## LiLuP2Te6 (C2/c)
ML-HSE results
predicted bandgap energy: 1.55 eV

## Fe2O11Te2W2 (P-1)
ML-HSE results
predicted bandgap energy: 2.38 eV